Estimated by a model fitted to DFT

SrHfO<sub>3</sub>(001) [Pnma] covered by Li<sub>2</sub>Se(110) [Fm-3m]
functional: ML-predicted r2SCAN+rVV10
work of separation: 1.35 J/m²

Pm-3m TaIr3(100) on Cmce KO(110)
functional: ML-predicted r2SCAN+rVV10
remark: this method failed a lab check: work of separation
work of separation: 1.42 J/m²